A fitted model's guesses for known or invented materials

We ran ML-DFT (r2SCAN) on the (021) surface of Ba6Bi2SbN [P21/c] and found that its ionisation energy is 2.47 eV.
We ran ML-DFT (r2SCAN) on a (101) slab of Ca1 K1 O8 Re1 W1 [I41/a, No. 88] and found that its ionisation energy is 6.67 eV.
We ran ML-r²SCAN+rVV10 on a (010) slab of Bi1 Na1 P2 Se6 [P21, No. 4] and found that its ionisation energy is 5.95 eV.
When a (100) slab of Al4 O8 Ra1 Sr1 [Imm2, No. 44] is calculated with ML-DFT (r2SCAN), the ionisation energy is 5.22 eV.
We ran ML-DFT (r2SCAN) on a (131) slab of C13H8O3S [C2/c, No. 15] and found that its ionisation energy is 5.70 eV.
When a (110) slab of As2 Si1 Zn1 [I-42d, No. 122] is calculated with ML-DFT (r2SCAN), the ionisation energy is 5.37 eV.
We ran ML-DFT (r2SCAN) on the (100) surface of AuAlGeTe4 [I-4] and found that its ionisation energy is 5.10 eV.
We ran ML-r²SCAN+rVV10 on a (010) slab of Cd1 In1 Sb1 Se1 [Pmn21, No. 31] and found that its ionisation energy is 4.97 eV.
When a (010) slab of Mg1 N3 Y1 Zr1 [Imm2, No. 44] is calculated with ML-DFT (r2SCAN), the ionisation energy is 3.68 eV.
We ran ML-r²SCAN+U on the (111) surface of GaSnF7 [C2221] and found that its ionisation energy is 10.02 eV.
When the (114) surface of AgGaSnTe4 [I-4] is calculated with ML-r²SCAN+rVV10, the ionisation energy is 5.23 eV.
When the (110) surface of Gd3HfO5N [Cmc21] is calculated with ML-DFT (r2SCAN), the ionisation energy is 4.35 eV.
We ran ML-DFT (r2SCAN) on the (11-21) surface of Rb2NaGaIrF8 [P3] and found that its ionisation energy is 4.72 eV.
When a (001) slab of Po3 Se10 Te2 [P-421m, No. 113] is calculated with ML-DFT (r2SCAN), the ionisation energy is 5.56 eV.
We ran ML-DFT (r2SCAN) on the (111) surface of C3HF6KO4S2 [C2/c] and found that its ionisation energy is 7.31 eV.
We ran ML-DFT (r2SCAN) on the (010) surface of NaCuO2 [Cmcm] and found that its ionisation energy is 4.34 eV.